Predictions of a model fitted to DFT (not calculations).

We ran ML-r²SCAN on SrCu3Ga2 [P6/mmm] and found that its cell volume per atom is 16.9 Å³ per atom.

We ran ML-r²SCAN on Y4Al8FeNi7Bi4 [P6/mmm] and found that its cell volume per atom is 18.6 Å³ per atom.

We ran ML-HSE06+D3 on Ca4ZnO5 [C2/m] and found that its cell volume per atom is 12.5 Å³ per atom.

We ran ML-r²SCAN on CuSrGaHf [F-43m] and found that its cell volume per atom is 22.0 Å³ per atom.